Estimated by a model fitted to DFT

hexagonal Re(10-10)/orthorhombic ZrSi(010) interface by surrogate r2SCAN+rVV10 -> work of separation 4.6 J/m²
orthorhombic Rh<sub>2</sub>S<sub>3</sub>(100)/tetragonal Ba<sub>2</sub>ZrO<sub>4</sub>(001) interface by surrogate r2SCAN+rVV10 -> work of separation 1 J/m²
Ibam SiSe2(110) on Fm-3m RbF(100) by surrogate r2SCAN+rVV10 -> work of separation 0.2 J/m²
cubic Ag(100)/hexagonal Si<sub>3</sub>N<sub>4</sub>(10-10) interface by surrogate r2SCAN+rVV10 (remark: this method failed a lab check: work of separation) -> work of separation 1.5 J/m²
Be(0001)/CdF<sub>2</sub>(110) (fluorite type) by surrogate r2SCAN+rVV10 (remark: this method failed a lab check: a work of adhesion's change between two substrates) -> work of separation 1.3 J/m²
cubic SrHg(110)/rhombohedral RbHoS<sub>2</sub>(0001) interface by surrogate r2SCAN+rVV10 (remark: this method failed a lab check: work of separation) -> work of separation 0.3 J/m²
P63/mmc Ti(0001) on Fm-3m CoSi2(110) by surrogate r2SCAN+rVV10 -> work of separation 4.8 J/m²
Ce(111)/B-terminated YB<sub>2</sub>(0001) (aluminium diboride type) by surrogate r2SCAN+rVV10 (remark: this method has passed no lab check, and failed one on pairs that react) -> work of separation 5.7 J/m²
tetragonal HfSiS(001)/triclinic HfZrO<sub>4</sub>(001) [baddeleyite (001)] interface by surrogate r2SCAN+rVV10 (remark: this method failed a lab check: work of separation) -> work of separation 2.1 J/m²
tetragonal CuPN<sub>2</sub>(100)/cubic InAs(111)A interface by surrogate r2SCAN+rVV10 -> work of separation 1.8 J/m²
hexagonal TaB<sub>2</sub>(10-11)/orthorhombic Rh<sub>2</sub>S<sub>3</sub>(001) interface by surrogate r2SCAN+rVV10 (remark: this method failed a lab check: work of separation) -> work of separation 1.9 J/m²
cubic NiAl(110)/orthorhombic CoGe<sub>2</sub>(110) interface by surrogate r2SCAN+rVV10 -> work of separation 2.7 J/m²
cubic ScRh<sub>3</sub>(100)/orthorhombic CaAg(001) interface by surrogate r2SCAN+rVV10 -> work of separation 3.1 J/m²
orthorhombic CuTe(001)/rhombohedral ZrCl<sub>2</sub>(0001) interface by surrogate r2SCAN+rVV10 (remark: this method failed a lab check: work of separation) -> work of separation 0.2 J/m²
cubic TbN(100)/trigonal MgBe<sub>2</sub>N<sub>2</sub>(0001) interface by surrogate r2SCAN+rVV10 -> work of separation 1.1 J/m²
cubic AlP(110)/orthorhombic MgTi<sub>2</sub>O<sub>5</sub>(110) interface by surrogate r2SCAN+rVV10 -> work of separation 1.3 J/m²